According to ML-r2SCAN+rVV10 with HSE06 band edges, trinickel diselenide (10-11) (R32) deposited on lanthanum fluorosulfide (101) (P4/nmm), fit 3 (remark: this method failed a lab check) has an electron barrier of 0.31 eV.
At the ML-r2SCAN+rVV10 level, 1L-BiOBr contacted by thallium (0001) shows a unrelaxed work of separation of 0.34 J/m².
According to ML-r2SCAN+rVV10, Ag3NbS4 (P-43m) (at 300 K) has an isotopically pure lattice thermal conductivity of 2.04 W/(m K).
At the ML-hybrid DFT (HSE06) level, the sodium tantalum oxide Na5TaO5 (#15) shows an electronic permittivity of 2.66.
At the ML-GW (G0W0@r2SCAN) level, NaO5SeV (#2) shows a predicted band gap of 3.99 eV.
According to ML-DFT (r2SCAN), a Zr3Au contact on diamond (111) has an interface energy of 2.51 J/m².
At the ML-r2SCAN with HSE06 band edges level, a Nb3In contact on cadmium sulfide (000-1) (remark: this method failed a lab check) shows an electron barrier of 0.47 eV.
According to ML-r2SCAN with hybrid band edges, the Pr0.6Sc0.4O1.8N0.2/indium arsenide interface (remark: a learned potential made the glass; this method failed a lab check; 4f levels left out) has an electron barrier of 3.08 eV.
At the ML-r2SCAN+rVV10 level, iridium (111) bonded to niobium disilicide (11−21) (C40 type) (remark: this method failed a lab check) shows a work of separation of 4.86 J/m².
According to ML-r2SCAN+rVV10, bilayer Ni2SbS2 (remark: this method failed a lab check) has a work of separation of 0.500 J/m².
According to ML-hybrid DFT (HSE06), C12H13N3O6 (#4) has an electronic permittivity of 2.80.
According to ML-DFT (r2SCAN), Ge3NiTe8 (#148) has a plasma frequency of 2.43 eV.
At the ML-r2SCAN+rVV10 level, melt-quenched amorphous Si0.09As0.36Sb0.14Se0.41 (remark: a learned potential made the glass) shows a Young's modulus of 18.5 GPa.
At the ML-hybrid DFT (HSE06) level, Si on Al's site in LiHg2AlS4 (I-42m) (remark: further charges may be stable) shows a transition level above valence band (+1/0) of 2.21 eV.
At the ML-DFT (r2SCAN) level, Ag2Cr9Na2Pd48V3 (#123) shows a bulk modulus of 159 GPa.
According to ML-hybrid DFT (HSE06), the calcium cadmium phosphide Ca2CdP2 (#62) has a predicted band gap of 1.63 eV.